Machine-learning estimates, not calculations

ML-HSE06 gives substitutional O on the N site immediately neighbouring a single Cu atom replacing Ga in hexagonal GaN a fixed-charge binding energy for Cu_Ga(-2) + O_N(+1) → Cu_Ga–O_N(-1) of 1.55 eV.
surrogate HSE06 predicts that B in place of one Si atom paired with substitutional Be on the C sublattice in 3C-SiC (F-43m) has a binding energy, neutral complex from neutral partners of 2.14 eV.